# Surrogate-model predictions for real and hypothetical materials (not calculations)

## 1L-InSe in contact with Ir(110)
ML-r²SCAN+rVV10 results
unrelaxed work of separation: 2.06 J/m²

## monolayer MoSi2N4 on Ru(10-10)
ML-r²SCAN+rVV10 results
unrelaxed work of separation: 0.62 J/m²